These calculated values have been blurred a little, so none is exact

Formula	Space group	Case	Functional	Remark	Result
GaSb	-	Mg_Ga-V_Ga pair, q = -4, zinc-blende	approximate r2SCAN	The guest and the vacancy have formal charges of one sign, so they may repel, and be kept together only by the definition; In r2SCAN a form with the empty site further from the guest, or the host further rearranged, lies up to 0.1 eV below the lowest compact form; The r2SCAN search in 128 sites also met a path whose top is at only about 1.6 eV	long-range migration barrier (in all three dimensions) 2.09 eV
SiC	F-43m	vacancy-mediated P_Si (V_Si partner) in charge state 0, 3C, unpaired electrons: 1	approximate r2SCAN	-	kinetic barrier to long-range diffusion (in all three dimensions) 3.98 eV